According to ML-r²SCAN+rVV10, P63/mmc MoTe2(0001) on Cmce LaOS(110) has a shortest distance across of 3.25 Å.
At the ML-r²SCAN+rVV10 level, tetragonal BaGa₂Bi (I4̄2d) shows a states at Fermi level with spin-orbit coupling of 0.298 per eV per atom.
According to ML-r²SCAN+U, cubic FrNpCo₃F₁₂ (Pn3̄) has an estimated band gap with spin-orbit coupling of 1.15 eV.
At the ML-r2SCAN level, orthorhombic Sr₂Ag₈Ge (Amm2) shows a reflectance (550 nm) of 67.6 %.
At the ML-r2SCAN level, trigonal Sc₂Ta₄Al₃B₃ (P3̄m1) shows a resistivity times mean free path along worst axis of 41.2 ×10⁻¹⁶ Ω m².
At the ML-r2SCAN level, orthorhombic Ti₂Au₃Zn (Cmmm) (remark: probably metallic, and in good metals electrons carry most of the heat) shows a minimum lattice thermal conductivity of 0.659 W/(m K).
At the ML-r²SCAN+rVV10 level, orthorhombic Hf₃GeN (Cmcm) shows a bulk over shear modulus of 1.77.
According to ML-r²SCAN with HSE06 band edges, a Nb₃Ga contact to ZnO(0001) (remark: this method failed a lab check) has a hole barrier of 3.09 eV.
According to ML-r2SCAN, monoclinic In₂Ta₂Ir₅ (P2₁/c) has a net magnetic moment of 0.000 μB per atom.
At the ML-r2SCAN level, tetragonal Ag₃Ta₄ (I4/mmm) shows a longitudinal sound speed of 4.03 km/s.
According to ML-r2SCAN, Y2IrPd (P4/mmm) has a mean interband ε2 from 800 to 2500 nm of 26.1.
At the ML-r2SCAN level, monoclinic BaSr₇In₃₂ (P2₁) shows a wavelength (dip in reflectance) of 590 nm.
According to ML-r²SCAN+rVV10, monoclinic Rh₃In₂Bi₅ (P2/m) has a cohesive energy of 3.77 eV/atom.
At the ML-r²SCAN+U level, rhombohedral CsZnVO₄ (R3̄) shows a lead of parallel spins over the best other order of -1 meV per magnetic atom.
At the ML-r²SCAN with HSE06 band edges level, a GdB₆ contact to AlN(0001) (remark: this method failed a lab check; 4f levels left out) shows a hole barrier of 3.75 eV.
At the ML-HSE06 with spin–orbit coupling level, the Ge/SiSn (3.125% Sn) interface on Si₀.₀₆₂₅Ge₀.₉₃₇₅(001) shows an estimated second layer's gap of 0.541 eV.
According to ML-r2SCAN, tetragonal Sr₂Al₄Cu₃In (P4̄m2) has an interband ε2 (5 eV) of 5.21.
At the ML-r²SCAN+rVV10 level, orthorhombic Y₄Sb₃S (Cmmm) shows a cohesive energy with spin-orbit coupling of 5.14 eV/atom.
At the ML-r²SCAN+U level, monoclinic Li₃BiMnO₆ (C2) shows an estimated band gap with spin-orbit coupling of 2.29 eV.
According to ML-PBEsol, monoclinic LiTi₂CO₂ (P2₁/m) has a Young's modulus of 301 GPa.
According to ML-r2SCAN, tetragonal La₂Ni₄Ga₃As (P4̄m2) has a lowest plasmon of 13.7 eV.
According to ML-r2SCAN, tetragonal Ca₂AuZn₇ (P4̄m2) has an absorption of a small sphere in water (700 to 1350 nm) of 2.50 μm²/μm³.
At the ML-r2SCAN level, triclinic Y₂Ta₂O₇F₂ (P1̄) shows a reflectance below the gap of 0.110.
At the ML-r2SCAN level, cubic WIn₁₂ (Im3̄) shows a mean sound speed of 1.71 km/s.